Estimated by a model fitted to DFT

Crystal & Case & Method & Result \\
\hline
Si-I & Na_i-Cr_i complex & surrogate HSE06 hybrid DFT & Eb for neutral defects (positive = bound) 0.3 eV \\
zincblende Si0.5Ge0.5 & Ni_i-N_i complex, ordered alloy phase & ML-HSE06 hybrid DFT & Eb for (N_i–Ni_i)[1+] from N_i[1+] + Ni_i[0] (positive = bound) 0.64 eV \\
sinoite (Si2N2O) & V_N-Ge_Si complex & ML-estimated HSE06 hybrid DFT & Eb for EF = Ev + Eg/2 (positive = bound) 1.33 eV \\
β-Si3N4 & Ti_Si-As_N complex & ML-HSE06 hybrid DFT & Eb for (As_N–Ti_Si)[1+] from As_N[1+] + Ti_Si[0] (positive = bound) 0.46 eV \\